formula  symmetry  functional  imaginary dielectric function ε2 (interband only) at 3 eV
Sc3Ni2Si4  C2/m, #12  ML-r2SCAN meta-GGA  13
Ba2MgAg3Sn4Au4  P-4m2  ML-r2SCAN meta-GGA  11
FeCuSn  P4/nmm, #129  ML-r2SCAN meta-GGA  13
Cu4SrLa5  Cmc21, #36  ML-r2SCAN meta-GGA  7.3